{"formula": "Sn(SeO3)2", "sg": "P21/c", "case": "N on O's site, in the growth that favours it most", "xc": "ML-r²SCAN with HSE06 band edges", "remark": "further charges may be stable", "formation energy for E_F in the middle of the band gap [eV]": 4.04}
{"formula": "BaK4S12Y6", "sg": "C2/m", "case": "Ni_S center", "xc": "an ML model of the study of a defect (r²SCAN+rVV10, against HSE06's band edges)", "remark": "further charges may be stable", "defect formation energy E_f (E_F at midgap, most favorable chemical potentials) [eV]": 2.16}
{"formula": "GaBiO3", "sg": "R3c", "case": "interstitial Ga", "xc": "an ML model of the study of a defect (r²SCAN, against HSE06's band edges)", "remark": "further charges may be stable", "defect formation energy E_f (E_F at midgap, most favorable chemical potentials) [eV]": 3.52}
{"formula": "AlCuHg2S4", "sg": "Pmn2_1", "case": "V_Cu center, Δμ at the growth limit of lowest defect ΔH_f", "xc": "ML-r²SCAN with HSE06 band edges", "remark": "further charges may be stable", "formation energy for E_F in the middle of the band gap [eV]": 0.37}